Source of all values: a machine-learned model estimating the named method's output, not calculations or measurements. Some random noise has been added.

For the association energy (neutral defects, positive = bound) of the Na_Sr–Ta_i complex in tetragonal SrTiO3, ML-estimated HSE06 yields 4.8 eV.
For the segregation energy per atom (most stable interface position minus a position inside the semiconductor) for the Nb_i defect at the junction of Sn (white tin) and Si(110) (remark: an idealized interface), the ML-estimated r2SCAN value is -1.7 eV.
Method: ML-estimated r2SCAN+rVV10; property: work of separation; structure: the Rh(111)/α-silicon nitride-structured Si3N4(0001) interface with boron at a coverage of 0.11 ML (remark: this method failed its lab check); value: about 2.90 J/m^2.
The work of adhesion (energy per area to part the interface into relaxed surfaces, leaving the impurity where the energy is lower) obtained with ML-estimated r2SCAN for Hf-terminated HfB2(0001) covered first with carbon at a dose of 4.9e14 cm^-2 and then with Sb(0001) (remark: not checked against measurements) is 1.34 J/m^2.
